Crystal; Symmetry; Case; Functional; Remark; Result
amorphous Ge₆Te₅₆Se₃₈; -; -; ML-r2SCAN+rVV10; a learned potential made the glass; density 5.19 g/cc
ScGa₇Se₂₀; Cm; absolute temperature 300 K; ML-DFT-r2SCAN; -; isotopically pure κ_ph 1.72 W/(m·K)
Mg₂BN₂Br; C2/c; -; ML-DFT-HSE06; -; optical permittivity ε_opt 3.45
Ge/Ge₀.₄₀₆₂₅Si₀.₅₉₃₇₅, pseudomorphic on GaAs(001); -; -; ML-HSE06 + SOC; this method failed a lab check; ΔE_c (second layer relative to the first layer) -0.36 eV
Y₄Cu₂AuSb₈; P4̄m2; -; ML-r2SCAN, quasi-harmonic to first order; -; average linear CTE at 300 K (r2SCAN) 14.5 ppm/°C
La(SeO4)Br; Pca21; -; ML-DFT-r2SCAN; -; electron band mass 1.73 m0
Ca₀.₇Si₀.₃O₀.₉₅N₀.₂₄/4H-SiC heterojunction; -; -; ML-r2SCAN with hybrid band edges; "a learned potential made the glass; this method failed a lab check"; conduction band offset (CBO, the insulator relative to the semiconductor) 0.25 eV
Sr₃ZnO₄; Cm; Li_Sr defect; ML-r2SCAN with HSE06 band edges; further charges may be stable; (0/-) level relative to the valence band maximum 1.10 eV